Surrogate-model predictions

monoclinic HfO2, Al at a site normally held by Hf and one Fe atom in place of a host Hf atom side by side
functional: ML-predicted HSE06
remark: shallow levels aren't counted
transition level below conduction band (+1/0): 5.05 eV